Estimated by a model fitted to DFT

S migration by the interstitial mechanism in ZrO2 (P42/nmc) (tetragonal, charge -2) was studied in surrogate HSE06, where its migration barrier equals 1.24 eV.
Interstitial P diffusion in ZnSe (zinc selenide) (F-43m, #216) (zinc-blende, -1 charge state) was studied in ML-r2SCAN, where its migration barrier equals 0.93 eV.
Within estimated HSE06, interstitial Fe diffusion in HfO2 (hafnia) (P21/c, #14) (monoclinic, +2 charge state) is found to have a migration barrier of 3.45 eV.
Within ML-HSE06, interstitial N diffusion in SrTiO3 (STO) (I4/mcm, #140) (tetragonal, -3 charge state) is found to have a migration barrier of 1.59 eV.
Interstitial Sn diffusion in GaP (gallium phosphide) (F-43m, #216) (zinc-blende, neutral) was studied in estimated r2SCAN, where its migration barrier equals 0.88 eV.
Within ML-estimated r2SCAN, F migration by the vacancy mechanism in SiC (P63mc) (4H, on Si's site, paired with a vacancy of Si, charge 0) is found to have a migration barrier of 6.02 eV.
Interstitial Pt diffusion in C (carbon) (Fd-3m, #227) (diamond-cubic, +1 charge state) was studied in ML-HSE06, where its migration barrier equals 3.69 eV.